Crystal  Theory  Density [g/cm^3]
non-crystalline aluminum tellurium oxynitride (Te/(Al+Te) = 0.43, N/(N+O) = 0.37)  an ML model of a learned potential  4.11
non-crystalline Si<sub>0.2</sub>Sb<sub>0.29</sub>Te<sub>0.18</sub>Se<sub>0.33</sub>  an ML model of a learned potential  4.48
non-crystalline Si<sub>0.27</sub>As<sub>0.37</sub>Se<sub>0.36</sub>  an ML model of a learned potential  3.55
non-crystalline tantalum gallium aluminum oxynitride (Ga/(Ta+Ga+Al) = 0.33, Al/(Ta+Ga+Al) = 0.25, N/(N+O) = 0.2)  an ML model of a learned potential  5.75
non-crystalline silicon titanium oxynitride (Ti/(Si+Ti) = 0.35, N/(N+O) = 0.32)  an ML model of a learned potential  3.05
non-crystalline Ge<sub>0.19</sub>Si<sub>0.07</sub>As<sub>0.32</sub>Se<sub>0.42</sub>  an ML model of a learned potential  4.20
non-crystalline Ge<sub>0.17</sub>Sb<sub>0.18</sub>Se<sub>0.65</sub>  an ML model of a learned potential  4.51
amorphous As18Ga24Te58  an ML model of a learned potential  5.19
non-crystalline Si<sub>0.63</sub>Mg<sub>0.37</sub>O<sub>1.63</sub>  an ML model of a learned potential  2.46
amorphous Si50Sc36Y14 oxynitride with 36% N  an ML model of a learned potential  3.53
non-crystalline silicon yttrium lanthanum oxynitride (Y/(Si+Y+La) = 0.4, La/(Si+Y+La) = 0.19, N/(N+O) = 0.09)  an ML model of a learned potential  4.50
non-crystalline Si<sub>0.77</sub>Mg<sub>0.23</sub>O<sub>1.77</sub>  an ML model of a learned potential  2.32
non-crystalline silicon tantalum oxynitride (Ta/(Si+Ta) = 0.34, N/(N+O) = 0.23)  an ML model of a learned potential  4.23
non-crystalline Ge<sub>0.33</sub>Sb<sub>0.1</sub>Te<sub>0.57</sub>  an ML model of a learned potential  5.65
amorphous Ti64Ge23Sc13 oxide  an ML model of a learned potential  4.10
amorphous Sc46Si34Al20 oxynitride with 20% N  an ML model of a learned potential  3.23
non-crystalline Si<sub>0.54</sub>Ta<sub>0.39</sub>Sr<sub>0.04</sub>Mg<sub>0.03</sub>O<sub>2.12</sub>  an ML model of a learned potential  4.28
non-crystalline Si<sub>0.6</sub>Sr<sub>0.32</sub>Ti<sub>0.08</sub>O<sub>1.68</sub>  an ML model of a learned potential  3.13
non-crystalline As<sub>0.38</sub>Sb<sub>0.15</sub>Te<sub>0.47</sub>  an ML model of a learned potential  5.57
non-crystalline Si<sub>0.51</sub>Al<sub>0.31</sub>Sr<sub>0.18</sub>O<sub>1.66</sub>  an ML model of a learned potential  2.82
non-crystalline gallium strontium oxynitride (Sr/(Ga+Sr) = 0.18, N/(N+O) = 0.09)  an ML model of a learned potential  4.26
amorphous Si59Ta31Nb10 oxide  an ML model of a learned potential  3.84
non-crystalline silicon tantalum oxynitride (Ta/(Si+Ta) = 0.29, N/(N+O) = 0.4)  an ML model of a learned potential  4.32
non-crystalline Ge<sub>0.39</sub>Sb<sub>0.14</sub>Te<sub>0.47</sub>  an ML model of a learned potential  5.59
non-crystalline silicon tantalum yttrium oxynitride (Ta/(Si+Ta+Y) = 0.09, Y/(Si+Ta+Y) = 0.07, N/(N+O) = 0.3)  an ML model of a learned potential  3.28
non-crystalline silicon aluminum oxynitride (Al/(Si+Al) = 0.28, N/(N+O) = 0.2)  an ML model of a learned potential  2.55
non-crystalline germanium oxynitride (N/(N+O) = 0.23)  an ML model of a learned potential  3.66
non-crystalline Al<sub>0.56</sub>Ti<sub>0.17</sub>Si<sub>0.16</sub>La<sub>0.11</sub>O<sub>1.66</sub>  an ML model of a learned potential  3.48
non-crystalline Al<sub>0.13</sub>As<sub>0.17</sub>Te<sub>0.39</sub>Se<sub>0.31</sub>  an ML model of a learned potential  4.82
amorphous As32Ga7Ge7S23Se31  an ML model of a learned potential  3.89
non-crystalline silicon tantalum strontium oxynitride (Ta/(Si+Ta+Sr) = 0.23, Sr/(Si+Ta+Sr) = 0.14, N/(N+O) = 0.23)  an ML model of a learned potential  4.10
non-crystalline As<sub>0.55</sub>Se<sub>0.38</sub>S<sub>0.07</sub>  an ML model of a learned potential  4.16